These calculated values have been blurred a little, so none is exact

4H-SiC [P6_3mc], interstitial oxygen atom complexed with an oxygen-on-carbon substitution / approximate hybrid DFT (HSE06) / pairing energy for Fermi level in the middle of the gap (positive = bound): 3.12 eV
baddeleyite-type HfO2, tungsten-on-hafnium substitution complexed with a silicon-on-hafnium substitution / approximate hybrid DFT (HSE06) / pairing energy for (Si_{Hf}-W_{Hf}) (q = +1) from Si_{Hf} (q = 0) + W_{Hf} (q = +1) (positive = bound): 0.46 eV
wurtzite GaN [P63mc], Mn on Ga's site next to interstitial Be / approximate hybrid DFT (HSE06) / (3+/2+) charge transition level above the VBM: -0.09 eV
α-Al2O3 [R-3c], beryllium-on-aluminum substitution / approximate hybrid DFT (HSE06) / (2+/+) charge transition level above the VBM: 0.33 eV
SrTiO3 [I4/mcm], Ca migration by the interstitial mechanism, tetragonal, charge +2 / approximate hybrid DFT (HSE06) / Em (3D): 1.78 eV
Si-I, interstitial lithium atom complexed with substitutional zinc / approximate hybrid DFT (HSE06) / (0/-) charge transition level above the VBM: 0.46 eV
HfSiO4 [I4_1/amd], interstitial hydrogen atom complexed with an interstitial hydrogen atom / approximate hybrid DFT (HSE06) / pairing energy for neutral pair from neutral constituents (positive = bound): 4.12 eV
LaAlO3 [R-3c], Na migration by the interstitial mechanism, rhombohedral, charge +1 / approximate hybrid DFT (HSE06) / Em (3D): 1.32 eV
diamond-cubic Ge, interstitial boron diffusion, +1 charge state / approximate hybrid DFT (HSE06) / Em (3D): 0.16 eV
GeO2 [P42/mnm], S migration by the interstitial mechanism, rutile, charge +2 / approximate hybrid DFT (HSE06) / migration energy along [1 1 0]: 2.47 eV